Surrogate-model predictions

{"compound": "cubic YPt3(111) grown on fcc Cu(100)", "method": "estimated r2SCAN+rVV10", "interfacial work of separation [J m-2]": 3.5}
{"compound": "hexagonal ScB2(10-11) grown on pyrite-type RuTe2(110)", "method": "estimated r2SCAN+rVV10", "remark": "this method failed a lab check: work of separation", "interfacial work of separation [J m-2]": 2.3}
{"compound": "fcc Au(111) grown on monoclinic MgWO4(010)", "method": "estimated r2SCAN+rVV10", "remark": "this method failed a lab check: work of separation", "interfacial work of separation [J m-2]": 0.5}
{"compound": "monoclinic ZrTe3(001) grown on rhombohedral KSmS2(10-14)", "method": "estimated r2SCAN+rVV10", "remark": "this method failed a lab check: work of separation", "interfacial work of separation [J m-2]": 0.4}
{"compound": "orthorhombic Ru5Si3(010) grown on cubic ScPt3(100)", "method": "estimated r2SCAN+rVV10", "interfacial work of separation [J m-2]": 4}
{"compound": "polar orthorhombic hafnia-type HfO2(110) covered by Mo(110)", "method": "estimated r2SCAN+rVV10", "remark": "this method failed a lab check: a work of adhesion's change between two substrates", "interfacial work of separation [J m-2]": 2}
{"compound": "cubic CoAl(110) grown on orthorhombic LaYO3(100)", "method": "estimated r2SCAN+rVV10", "remark": "this method failed a lab check: work of separation", "interfacial work of separation [J m-2]": 1.5}
{"compound": "tetragonal MgF2(101) grown on orthorhombic NdGaO3(110)", "method": "estimated r2SCAN+rVV10", "interfacial work of separation [J m-2]": 1.4}
{"compound": "I4/m Ba2CaWO6(001) on C2/m AlNbO4(001)", "method": "estimated r2SCAN+rVV10", "interfacial work of separation [J m-2]": 1.1}
{"compound": "cubic RbCl(110) grown on orthorhombic GeAsSe(001)", "method": "estimated r2SCAN+rVV10", "interfacial work of separation [J m-2]": 0.2}
{"compound": "Mg-terminated KMgF3(001) covered by La(111)", "method": "estimated r2SCAN+rVV10", "remark": "this method failed a lab check: a work of adhesion's change between two substrates", "interfacial work of separation [J m-2]": 0.6}
{"compound": "hexagonal Cd(0001) grown on orthorhombic CaH2(001)", "method": "estimated r2SCAN+rVV10", "remark": "this method failed a lab check: work of separation", "interfacial work of separation [J m-2]": 0.6}